Output of a DFT surrogate for possibly hypothetical materials (not calculations):

compound & symmetry & system & functional & remark & result \\
\hline
Al4 Rb2 Sn1 Te8 & C2 & - & ML-DFT-r2SCAN & - & effective mass (holes) 1.60 mₑ \\
CaNiMo2O8 & I-4 & - & ML-DFT-r2SCAN & - & shear elastic modulus 40.0 GPa \\
SiNbN2 & R-3m & (10-14) surface & ML-DFT-r2SCAN & - & ΔE_ads(NH3) at the r²SCAN level -0.98 eV \\
BaTiF6(10-10) grown on TbVO4(110) & - & - & ML-r2SCAN+rVV10 & this method failed a lab check & work of separation (WoS) 0.87 J/m² \\
Cd1 Cs1 La1 Te3 & Cmcm & - & ML-r2SCAN and r2SCAN+rVV10 & - & ion-clamped dielectric constant 5.89 \\
1L-BiOBr in contact with Cu(110) & - & - & ML-r2SCAN+rVV10 with HSE06 band edges & this method failed a lab check & Schottky barrier Φ_n -0.58 eV \\
Ru2 Sc1 Y2 (20-1) surface & C2/c & - & ML-RPBE & - & RPBE adsorption energy of N -1.35 eV \\
amorphous Ga0.7Nb0.3O1.8 on GaN & - & - & ML-r2SCAN with hybrid band edges & a learned potential made the glass; this method failed a lab check & conduction band offset ΔE_c (positive if lower in the semiconductor) 1.16 eV \\
Br6 K2 Rb1 Ti1 & C2/m & - & ML-r2SCAN+U+rVV10 & - & effective mass (holes) 12.0 mₑ \\
Fe1 Ga2 Ni9 Ru4 Si6 Zn4 & I-4m2 & - & ML-DFT-r2SCAN & - & plasma frequency 2.96 eV \\
CaGa2O4 (calcium gallate) & P21/c & Re(Ca) defect & ML-DFT-HSE06 & further charges may be stable & (0/1-) thermodynamic transition level above the valence band edge 4.66 eV \\
As1 La4 S3 Sc2 Te1 & Cmcm & - & ML-DFT-r2SCAN & - & formation energy from the elements -1.91 eV per atom \\
LaPt5 on ZnO(10-10) & - & - & ML-r2SCAN with HSE06 band edges & this method failed a lab check & Schottky barrier Φ_n -0.04 eV \\
ordered CaSe0.8S0.2 & Immm & - & ML-DFT-HSE06 & - & ion-clamped dielectric constant 4.87 \\
amorphous Si48La47Al5 oxynitride with 33% N & - & - & ML-DFT-HSE06 & a learned potential made the glass & estimated electronic band gap taking tail states into account 4.14 eV \\
Mn1 Se3 Sn1 (102) surface & Pnma & - & ML-r2SCAN+rVV10 & - & specific surface energy 0.32 J/m² \\
Bi2 Mg1 Se4 & R-3m & - & ML-DFT-HSE06 & - & ion-clamped dielectric constant 11.0 \\
Ga2 Na3 O9 Y3 & P3 & - & ML-DFT-r2SCAN & - & effective mass (holes) 8.5 mₑ \\
Y2Co2Ge2C & C2/m & - & ML-DFT-r2SCAN & - & B_0 117 GPa \\
Ga1 La2 Sb1 & Cmcm & - & ML-r2SCAN+rVV10 & - & estimated band-gap energy 0.00 eV \\
Ta (tantalum metal) & Im-3m & dilute solid solution of zinc & ML-DFT-r2SCAN & - & solution energy E_sol (elemental solute reference) 0.28 eV \\
InAs0.9375P0.0625/Al0.1875Ga0.8125As0.5625Sb0.4375 on InP(001) & - & - & ML-HSE06 + spin-orbit coupling & this method failed a lab check & conduction band offset ΔE_c (positive if lower in the first layer) 0.73 eV \\
amorphous As30Ge24Ga13S33 & - & - & ML-r2SCAN+D3 & a learned potential made the glass & energy of formation per atom -0.19 eV per atom \\
F4 Rb2 Sr1 & I4/mmm & - & ML-DFT-r2SCAN & - & formation energy from the elements -3.40 eV per atom \\
C2 Cu9 Ge1 Se4 Y6 (102) surface & P-1 & - & ML-DFT-r2SCAN & - & workfunction 3.45 eV \\
As3 Bi2 Cu2 Te1 & P21 & - & ML-DFT-HSE06 & without LO-TO splitting & top zone-centre optical mode 224 cm-1 \\
Al1 Hf1 In1 N4 Zn1 & I-4 & - & ML-DFT-HSE06 & - & formation energy from the elements -0.79 eV per atom \\
amorphous boron-carbon (40 at.% B and 60 at.% C, 1.812 g/cc) & - & - & ML-r2SCAN+rVV10 & a learned potential made the glass & E 183 GPa \\
C7H8CdN4O5S & P21 & - & ML-r2SCAN+rVV10 & - & estimated band-gap energy 4.00 eV \\
1L-arsenene in contact with Pb(110) & - & - & ML-r2SCAN+rVV10 & - & unrelaxed work of separation W_sep 0.42 J/m² \\
amorphous Ba2Sc2O5/GaN & - & - & ML-r2SCAN with hybrid band edges & a learned potential made the glass; this method failed a lab check & conduction band offset ΔE_c (positive if lower in the semiconductor) 1.55 eV \\
a-SiO2/a-HfO2 interface with RaO_x interlayer (Ra dose 3.6×10¹⁴ cm⁻²) & - & - & ML-DFT-r2SCAN & a learned potential made the glass; this method failed a lab check; the HfO2 is largely crystalline & threshold voltage shift ΔV_th -1.120 V \\